Surrogate-model predictions

According to ML-r2SCAN+rVV10, the interface between Os (0001) and SrO (001) (remark: this method failed a lab check: a work of adhesion's change between two substrates) has a work of interfacial separation per unit area of 1 J/m2.
At the ML-r2SCAN+rVV10 level, Mo3B2 (100) on ScPt (110) shows an interface separation energy of 3.6 J/m2.
According to ML-r2SCAN+rVV10, P42/mnm SnO2(110) on Immm Na2PtO2(001) has an interface separation energy of 1.1 J/m2.
According to ML-r2SCAN+rVV10, F-43m CdSe(110) on P-3m1 BaMg2Sb2(0001) has an interface separation energy of 0.7 J/m2.
According to ML-r2SCAN+rVV10, I4/mmm La2O2Te(103) on Fm-3m MnSe(100) has an interface separation energy of 0.9 J/m2.
At the ML-r2SCAN+rVV10 level, P6/mmm TiB2(0001) on Fm-3m SrF2(111) (remark: this method failed a lab check: work of separation) shows an interface separation energy of 0.9 J/m2.
At the ML-r2SCAN+rVV10 level, Ni (100) on CdF2 (110) (remark: this method failed a lab check: work of separation) shows an interface separation energy of 1.3 J/m2.
According to ML-r2SCAN+rVV10, FePt (001) on ScNiBi (110) (remark: this method failed a lab check: work of separation) has an interface separation energy of 2.9 J/m2.